To the reader: each result here is what a machine-learned model estimates the named functional would give, not a calculation or measurement. Some random noise has been added.

If you need the relaxed work of separation for Pd(001)/rutile-type RuO2(110) with 9.2e14 C atoms per square centimetre between film and substrate (remark: not checked against measurements), estimated r2SCAN gives 1.5 J/m2.
Going by estimated HSE06, the interstitial trapping energy for the complex formed when an interstitial B atom joins the SbV complex in Ge (Fd-3m) (remark: all defects neutral) should be 5.0 eV.
Within estimated r2SCAN, the segregation energy (energy change on moving the dopant from inside the semiconductor to its most stable interface site) for the Ga_Ge substitutional defect in the interfacial region of VRh3 (relaxed from COD 1523066)/Ge(001) (remark: an idealized interface) comes to -0.55 eV.
In this work, the pair binding energy (neutral charge states, negative if unbound) for an interstitial Ru atom next to S on the As sublattice in zinc-blende AlAs at the estimated HSE06 level is about 0.29 eV.
Property: relaxed work of separation (impurity left on the energetically preferred surface); system: the Ag(111)/Mo5Si3(101) (W5Si3 structure) interface with N impurities at 1.2e15 cm⁻² (remark: not checked against measurements); estimated r2SCAN value: about 0.9 J/m2.
In the estimated r2SCAN description of interstitial Cu at the Si(001) face beneath a layer of amorphous Ga2O3 (remark: an idealized interface; a learned potential made the glass), the interface segregation energy (lowest-energy interface site minus semiconductor bulk site) is about -0.3 eV.
Applied to Sn on a host lattice site at the interface between NiAs2 (relaxed from COD 9012572) and Si(001) (remark: an idealized interface), estimated r2SCAN gives the dopant segregation energy (positive if the dopant prefers the semiconductor interior to every interface site) as -0.2 eV.
The pair dissociation energy (energy needed to split the neutral pair into isolated neutral defects) for As substituting for O paired with Nb on the Mg sublattice at nearest-neighbour distance in rock-salt MgO, according to estimated HSE06, is about 5.7 eV.
Here the defect-pair binding energy (all species neutral, positive for attraction) for F occupying one O site directly beside the Pd_Al substitutional defect in θ-Al2O3 is given by estimated HSE06 as 1.97 eV.
Our estimated r2SCAN+rVV10 estimate of the relaxed film-substrate work of separation for spinel-type ZnAl2O4(001) coated with Ir(111), with 1.2e15 atoms/cm² of S at the boundary (remark: this method failed a lab check: a work of adhesion's change between two substrates) is about 0.3 J/m².
Using estimated HSE06, we find that the neutral binding energy (referenced to the two isolated neutral defects, positive if pairing is favoured) for the nearest-neighbour pair of one Mg atom in place of a host Hf atom and Na substituting for Hf in polar orthorhombic HfO2 is 0.62 eV.
Estimated r2SCAN puts the dopant segregation energy (best interface site relative to the semiconductor interior, negative if the interface is preferred) for a substitutional Ge atom at the plane of contact between SrSi (relaxed from COD 1538529) and Si(110) (remark: an idealized interface) at -0.3 eV.
